Machine-learning estimates (not calculations):

MgAlP2O7 (space group P21/c), (010) surface, from the bulk band edges by ML-r²SCAN+U → IP 6.64 eV
Cu2As on InGaP2(001) by ML-r²SCAN with HSE06 band edges (remark: this method failed a lab check) → Schottky barrier to the conduction band 0.92 eV
La3Lu2NbSnTeSe4 (space group P4mm) by ML-DFT-HSE06 → estimated electronic band gap 0.00 eV
Al2O3 with a largely disordered Al3Ru metal gate by ML-DFT-r2SCAN (remark: a learned potential made the glass) → work of separation with slabs frozen at the interface geometry 2.16 J/m^2
Cd0.625Zn0.375Se/Al0.125Ga0.875As0.1875Sb0.8125 heterojunction, pseudomorphic on InP(001) by ML-HSE06 with spin–orbit coupling (remark: this method failed a lab check) → CBO (Al0.125Ga0.875As0.1875Sb0.8125 − Zn0.375Cd0.625Se) 0.66 eV
Cu2InAlS2Se2 (space group Amm2) by ML-r²SCAN+rVV10 → heat of formation -0.69 eV per atom
Ta3S4 (space group P63/m), S migration by the interstitial mechanism, path: the easiest by ML-r²SCAN on a learned potential's paths → migration energy 0.79 eV
a-Ga2O3–ZrO2–CaO–GeO2 (20.5 mol% Ga2O3, 38.6 mol% ZrO2, 24.1 mol% CaO, 16.9 mol% GeO2) by ML-r²SCAN with HSE06's shift (remark: a learned potential made the glass; this method failed a lab check) → estimated Tauc gap energy E_T 4.96 eV
Al0.25In0.75As/Al0.375In0.625Sb heterojunction, pseudomorphic on In0.5625Al0.4375As(001) by ML-HSE06 with spin–orbit coupling (remark: this method failed a lab check) → CBO (In0.625Al0.375Sb − In0.75Al0.25As) 0.63 eV
Ir2AlGe (111) (space group Fm-3m, No. 225) by ML-RPBE → RPBE ΔE_ads(*N) 0.87 eV
Ga0.6875In0.3125As/In0.5Al0.25Ga0.25P heterojunction, pseudomorphic on AlAs(001) by ML-HSE06 with spin–orbit coupling (remark: this method failed a lab check) → CBO (In0.5Al0.25Ga0.25P − In0.3125Ga0.6875As) 0.60 eV
Sb3Pd on amorphous Al2O3 by ML-DFT-r2SCAN (remark: a learned potential made the glass; this method failed a lab check) → EWF 4.69 eV